melt-quenched amorphous Ge–Te–S (3 at.% Ge, 6 at.% Te and 91 at.% S)
functional: ML-r²SCAN+rVV10
remark: a learned potential made the glass
Young's modulus: 11 GPa

amorphous Mg54La46 oxide
functional: ML-r²SCAN+rVV10
remark: a learned potential made the glass
Young's modulus: 93 GPa

melt-quenched amorphous ZnSiGeO$_{x}$ (Zn:Si:Ge = 43:29:28)
functional: ML-r²SCAN+rVV10
remark: a learned potential made the glass
Young's modulus: 71 GPa

melt-quenched amorphous SnInWSiO$_{x}$ (Sn:In:W:Si = 54:24:11:11)
functional: ML-r²SCAN+rVV10
remark: a learned potential made the glass
Young's modulus: 104 GPa

melt-quenched amorphous GaSiO$_{x}$ (Ga:Si = 75:25)
functional: ML-r²SCAN+rVV10
remark: a learned potential made the glass
Young's modulus: 93 GPa

a-Sn–P (83 at.% Sn and 17 at.% P)
functional: ML-DFT-r2SCAN
remark: a learned potential made the glass; the modulus is about 15% above a fully relaxed glass's
Young's modulus: 49 GPa

amorphous Ga67Zn17Zr16 oxide
functional: ML-r²SCAN+rVV10
remark: a learned potential made the glass
Young's modulus: 112 GPa

amorphous Hf88Sn6Sr6 oxide
functional: ML-r²SCAN+rVV10
remark: a learned potential made the glass
Young's modulus: 141 GPa

amorphous Si47La44Al9 oxide
functional: ML-r²SCAN+rVV10
remark: a learned potential made the glass
Young's modulus: 78 GPa

melt-quenched amorphous AlSiMgO$_{x}$ (Al:Si:Mg = 64:31:5)
functional: ML-r²SCAN+rVV10
remark: a learned potential made the glass
Young's modulus: 118 GPa

melt-quenched amorphous hafnium silicon titanium oxide (Hf$_{0.35}$Si$_{0.33}$Ti$_{0.32}$O$_{2}$)
functional: ML-r²SCAN+rVV10
remark: a learned potential made the glass
Young's modulus: 102 GPa

melt-quenched amorphous Sn–Nb–Te (13 at.% Sn, 11 at.% Nb and 76 at.% Te)
functional: ML-r²SCAN+rVV10
remark: a learned potential made the glass
Young's modulus: 23 GPa